ML estimates for known or invented materials.

| Compound | Symmetry | Case | Method | Remark | Result |
|---|---|---|---|---|---|
| glassy AlBON (34.3 at.% Al, 11.4 at.% B, 25.5 at.% O and 28.8 at.% N) | - | - | ML-r2SCAN+rVV10 | a learned potential made the glass | average number of nearest neighbors per cation 3.93 |
| V3O (vanadium oxide) | P6322, #182 | - | ML-DFT (r2SCAN) | - | A^U 0.136 |
| MgZnBeO3 (magnesium zinc beryllium oxide) | P6322, #182 | - | ML-hybrid DFT (HSE06) | - | predicted lowest direct bandgap 4.62 eV |
| FePoO3F | P21/c, #14 | - | ML-r2SCAN+U shifted to the HSE06 gap | - | predicted onset energy in excess of the band gap Eg 0.059 eV |
| Sc2Al3Sn2 intermetallic | C2/m, #12 | - | ML-DFT (r2SCAN) | - | lowest plasma frequency ωp 3.68 eV |
| Nd2Si2O7 | P1, #1 | - | ML-DFT (r2SCAN) | - | max. e31,f (clamped film) 0.68 C/m2 |
| Y3Ni6Ge2 (yttrium nickel germanide) | Im-3m, #229 | - | ML-DFT (r2SCAN) | - | ε″ (interband, 3 eV) 9.6 |
| SrLaSb (strontium lanthanum antimonide) | C2/m, #12 | - | ML-r2SCAN+rVV10 | - | P-wave velocity VP 3.56 km s⁻¹ |
| Mg2Au2Ag intermetallic | P4/mbm, #127 | - | ML-DFT (r2SCAN) | - | lowest plasma frequency ωp 6.81 eV |
| glassy AlLuON (36.4 at.% Al, 9.1 at.% Lu, 27.3 at.% O and 27.3 at.% N) | - | - | ML-r2SCAN with HSE06's shift | a learned potential made the glass; this method failed a lab check | index of refraction at 633 nm 1.980 |
| Pd9Ni7CuGa6Ba6 | P-1, #2 | - | ML-DFT (r2SCAN) | - | hydrostatic bulk modulus 72 GPa |
| SrAlAgF6 (strontium aluminum silver fluoride) | P3, #143 | - | ML-r2SCAN shifted to the HSE06 gap | - | energy at which direct absorption first reaches 10 per micrometre 8.49 eV |
| VBaOF4 | Pca21, #29 | - | ML-r2SCAN+U | - | C33 112 GPa |
| MgBeTe2 | P63mc | - | ML-r2SCAN and r2SCAN+rVV10 | - | normal-incidence reflectance below the band gap 0.178 |
| La2MgPtO6 (lanthanum magnesium platinum oxide) | P21/c, #14 | hydrogen interstitial defect, in the growth regime where the defect forms most readily | ML-r2SCAN with HSE06 band edges | further charges may be stable | formation energy at the VBM for charge state 0 2.33 eV |
| EuBi6PtCl12 (europium bismuth platinum chloride) | R-3, #148 | - | ML-r2SCAN+rVV10 | - | predicted V(dE_g/dV) 0.65 eV |
| CoCu4Au intermetallic | C2/m, #12 | - | ML-DFT (r2SCAN) | - | imaginary permittivity ε″ at 633 nm 19.7 |
| ScMnAlPt intermetallic | F-43m, #216 | - | ML-DFT (r2SCAN) | - | predicted Eg (with SOC) 0.01 eV |
| MgVO7Se2 | P21/c, #14 | - | ML-hybrid DFT (HSE06) | - | refraction index 1.81 |
| Sn7Ge8PdO24 | C2/c | - | ML-r2SCAN+U shifted to the HSE06 gap | - | direct optical absorption coefficient α at λ = 589 nm 0.0 per μm |
| amorphous Al57La43 oxide | - | - | ML-r2SCAN+rVV10 | a learned potential made the glass | mean bond distance 2.180 angstrom |
| MnAu8 | I4/mmm | - | ML-DFT (r2SCAN) | - | largest sphere-integrated spin magnetic moment 4.40 μ_B |
| Ta2V5W intermetallic | I4/mmm, #139 | - | ML-DFT (r2SCAN) | - | shear-wave speed cs 2.16 km s⁻¹ |
| Tl2NaMnF6 (thallium sodium manganese fluoride) | C2/m, #12 | (100) face, from the bulk band edges | ML-r2SCAN+U | - | CBM depth below vacuum 3.76 eV |